Machine-learning estimates, not calculations

Crystal & Method & Remark & Result \\
\hline
ZrMo2(110)/NdAlO3(10-14) interface & estimated r2SCAN+rVV10 & this method failed a lab check: work of separation & interface separation energy 2.6 J m-2 \\
Mg(0001)/Pt(110) interface & estimated r2SCAN+rVV10 & - & interface separation energy 4.3 J m-2 \\
ZrRh3(111)/CdBr2(0001) [4H polytype] interface & estimated r2SCAN+rVV10 & this method failed a lab check: work of separation & interface separation energy 0.6 J m-2 \\
P63/m Nb3Te4(10-10) on P-43m Cu3TaSe4(100) & estimated r2SCAN+rVV10 & this method failed a lab check: work of separation & interface separation energy 0.8 J m-2 \\
Hf(0001)/Sr-terminated SrHfO3(010) stack & estimated r2SCAN+rVV10 & this method failed a lab check: a work of adhesion's change between two substrates & work of interfacial separation per unit area 1.4 J m-2 \\
Sn2S3(001)/SrAl4O7(100) interface & estimated r2SCAN+rVV10 & - & interface separation energy 0.5 J m-2 \\
MoSi2(101)/Mg(10-11) interface & estimated r2SCAN+rVV10 & - & interface separation energy 2.2 J m-2 \\
ZrS(001)/MgCu2(100) interface & estimated r2SCAN+rVV10 & - & interface separation energy 1.3 J m-2 \\
Sr(10-10)/Zn(10-10) interface & estimated r2SCAN+rVV10 & - & interface separation energy 1.4 J m-2 \\
InTe(100)/cubic ZrO2(111) interface & estimated r2SCAN+rVV10 & this method failed a lab check: work of separation & interface separation energy 0.4 J m-2 \\
Ag(110)/ThRh3(100) interface & estimated r2SCAN+rVV10 & - & interface separation energy 2.8 J m-2 \\
P4/mmm TiAlN2(110) [rock salt (100)] on I4/mmm VNi3(101) & estimated r2SCAN+rVV10 & - & interface separation energy 2.9 J m-2 \\